Estimated by a model fitted to DFT

Crystal & Theory & Remark & Interfacial work of separation [J/m²] \\
\hline
P63/mmc RhTe(10-11) on P-3m1 BaMg2As2(0001) & ML-r²SCAN+rVV10 & this method failed a lab check: work of separation & 1.3 \\
tetragonal CuMnAs(001) deposited on monoclinic Pd₇Se₂(101̄) & ML-r²SCAN+rVV10 & - & 3.2 \\